SnAl4Sb8Se10 (#121) was studied in ML-r2SCAN+rVV10 and r2SCAN, where its highest thickness-shear piezoelectric coupling K² equals 2.6 %.
Within ML-DFT (r2SCAN), Ca4CoBN5 (Pmn21) is found to have a highest thickness-shear piezoelectric coupling K² of 5.3 %.
AlAgGeO4 (#82) was studied in ML-DFT (r2SCAN), where its highest thickness-shear piezoelectric coupling K² equals 4.7 %.
Ba2Si5N8 (Pmn21) was studied in ML-DFT (r2SCAN), where its highest thickness-shear piezoelectric coupling K² equals 0.2 %.
Within ML-DFT (r2SCAN), In3CuP2S2 (#115) is found to have a highest thickness-shear piezoelectric coupling K² of 0.4 %.
Sc3LuN4 (#8) was studied in ML-DFT (r2SCAN), where its highest thickness-shear piezoelectric coupling K² equals 3.6 %.
Within ML-r2SCAN+rVV10 and r2SCAN, SnMgLi2Te4 (#121) is found to have a highest thickness-shear piezoelectric coupling K² of 0.6 %.
Within ML-DFT (r2SCAN), HfSc2MnO6 (#146) is found to have a highest thickness-shear piezoelectric coupling K² of 0.8 %.
SnCd2Se4 (#8) was studied in ML-r2SCAN+rVV10 and r2SCAN, where its highest thickness-shear piezoelectric coupling K² equals 3.8 %.
Within ML-DFT (r2SCAN), Sr2SbN3 (#36) is found to have a highest thickness-shear piezoelectric coupling K² of 13.9 %.
Ca4Sb2Se (#122) was studied in ML-r2SCAN+rVV10 and r2SCAN, where its highest thickness-shear piezoelectric coupling K² equals 1.9 %.
Within ML-DFT (r2SCAN), MgCl2O6 (#4) is found to have a highest thickness-shear piezoelectric coupling K² of 1.9 %.